At the ML-r²SCAN level, amorphous SiO2/HfO2 with an oxide layer of 50% Lu and 50% Ti (remark: a learned potential made the glass; this method failed a lab check; the HfO2 is largely crystalline) shows a ΔVT of -0.091 V. At the ML-r²SCAN level, tetragonal Ba16 Ga8 Nb7 O48 Ta1 (I4mm) shows a r2SCAN-BTE orientationally averaged lattice thermal conductivity at 300 K in the isotopically pure limit of 4.2 W/mK. According to ML-r2SCAN+rVV10, amorphous GeSiSbTe (atomic ratio Ge:Si:Sb:Te = 18:34:23:25) (remark: a learned potential made the glass) has an E of 43.1 GPa. At the ML-r²SCAN level, amorphous NiFeZr (atomic ratio Ni:Fe:Zr = 43:37:20) (remark: a learned potential made the glass; the modulus is about 15% above a fully relaxed glass's) shows an E of 119 GPa. According to ML-r²SCAN, orthorhombic B1 F11 Zr2 (Ibam) has a me* of 3.8 m₀. According to ML-HSE, monoclinic Ag1 In1 Mg1 O3 (Cm) has a predicted band gap of 1.70 eV. According to ML-r2SCANh, BeZnSe2 (I-42d) has a static εr of 8.4. According to ML-r²SCAN, the (010) surface of CaRu2B6 (Immm) has a work function Φ of 3.73 eV. According to ML-r²SCAN, hexagonal Hf1 O9 Si3 Tl2 (P6₃/m) has a clamped-ion permittivity ε∞ computed with the r2SCAN functional of 3.47. At the ML-r2SCAN+rVV10 level, the (001) face of tetragonal Pd1 Pt2 V1 (P4/mmm) shows a work function Φ of 4.67 eV. According to ML-r2SCAN+rVV10, the (110) face of tetragonal Ac1 La1 O2 Te1 (I4mm) has a VBM depth below vacuum of 3.91 eV. At the ML-r2SCAN+rVV10 with HSE06 band edges level, a La₂BiO₂(103) contact to VS₄(010) (remark: this method failed a lab check) shows a Schottky barrier Φn of 0.59 eV. According to ML-r2SCAN+U, CuFeSc2O6 (P2/m) has a predicted band gap of 0.59 eV. According to ML-r2SCAN+rVV10 with HSE06 band edges, the interface between CuAu(101) and Al-terminated LiAlO₂(101) (γ-LiAlO2 structure) has a Schottky barrier Φn of 3.50 eV. According to ML-r²SCAN, amorphous SiO2/HfO2 with an oxide layer of 75% La and 25% Lu (remark: a learned potential made the glass; this method failed a lab check; the HfO2 is largely crystalline) has a ΔVT of -0.544 V. According to ML-r2SCAN+rVV10 with HSE06 band edges, In on Sn's site in SnGe7Te8 (R3m) (in the growth that favours it most) (remark: further charges may be stable) has a formation energy for EF in the middle of the band gap of 0.21 eV. According to ML-r²SCAN, the (110) face of half-Heusler LiMgN has a r2SCAN-calculated fluorine adsorption energy ΔE_F of -1.40 eV. At the ML-r2SCAN+D3 level, amorphous GaGeS (atomic ratio Ga:Ge:S = 30:22:48) (remark: a learned potential made the glass) shows a predicted band gap (tail states excluded) of 1.87 eV. According to an ML model of a dielectric-dependent hybrid with spin–orbit coupling, the β-Al₀.₅In₀.₂₅Ga₁.₂₅O₃–β-Al₀.₅Ga₁.₅O₃ heterointerface on a (001) β-Al₀.₂₅Ga₁.₇₅O₃ substrate (remark: this method failed a lab check) has a CBO (second layer relative to the first layer) of 0.21 eV. At the ML-r2SCAN with HSE06 band edges level, the interface between TiPt₈ and c-BN(001) (remark: this method failed a lab check) shows a Schottky barrier Φn of 3.53 eV. According to ML-r2SCAN+rVV10, the interface between Bi(0001) and Li₂O(110) (antifluorite structure) (remark: this method failed a lab check) has an ideal work of separation (W_sep) of 0.35 J/m^2. According to ML-r2SCAN+rVV10 with HSE06 band edges, an Ir₃Si₄(100) contact to Ge(100) (remark: this method failed a lab check) has a Schottky barrier Φn of 0.71 eV. According to ML-r²SCAN, monoclinic Ga3 N3 Nb2 Sc4 (C2/c) has a plasma frequency of 2.63 eV. According to ML-r2SCAN with HSE06 band edges, an As substitutional on O in cubic Ba1 O4 Ra1 Zr1 (F-43m) (remark: further charges may be stable) has a donor level (+/0) above Ev of 2.37 eV. At the ML-r2SCAN+rVV10 level, amorphous Ge20Te53S27 (remark: a learned potential made the glass) shows a density ρ of 4.62 g/cm^3. At the ML-r2SCAN+rVV10 level, Pd2MoO5 (P21/c) shows a predicted band gap of 0.61 eV. At the ML-r²SCAN level, Cr and Hf on each other's sites in HfCrPo (Pnma) (charge: 0) shows a formation energy of a close antisite pair of 1.65 eV. According to ML-r2SCAN+rVV10 with HSE06 band edges, the interface between Os(0001) and Sn-terminated SrSnO₃(010) (orthorhombic perovskite structure) has a Schottky barrier Φn of 1.07 eV. At the ML-r2SCAN+rVV10 level, monolayer GaS on HfN(100) shows a work per unit area to rigidly separate the interface of 1.91 J/m^2. According to ML-r²SCAN, V3W3Cr2 (Immm) has an intrinsic resistivity at 300 K of 7.9 uOhm cm. At the ML-r2SCAN+rVV10 with HSE06 band edges level, Pd(001) on KCl(110) (rock salt structure) shows a Schottky barrier Φn of 2.85 eV. According to ML-r2SCAN+rVV10, the (001) surface of Ba2MgO3 (Immm) has a VBM depth below vacuum of 2.86 eV.